Output of a DFT surrogate for materials that may not exist

ScPd on CdSe(0001); ML-r²SCAN; interface energy: -0.69 J/m²
Mn3Al3C [Fd-3m]; ML-r2SCAN, quasi-harmonic to first order; mean linear thermal expansion at 300 K by r2SCAN: 12.7 10⁻⁶/K